Values estimated by a neural network for known or invented materials:

We ran ML-r²SCAN+D4 on a (0 3 1) slab of orthorhombic TlNa2 (C2221, #20) and found that its WF is 2.65 eV.
We ran ML-r²SCAN+rVV10 on rhombohedral AgHCl2 (R3m, #160) and found that its bulk modulus is 23.7 GPa.
When a N-on-O substitution in monoclinic Al14Mg3O24 (Cm, #8) is calculated with ML-HSE (remark: further charges may be stable), the (−1/0) charge transition level above the VBM is 1.58 eV.
We ran ML-r²SCAN+rVV10 on a neutral vacant Ba site in tetragonal CeBa2S4 (I4/mmm, #139) (Ba-rich) and found that its formation enthalpy is 7.05 eV.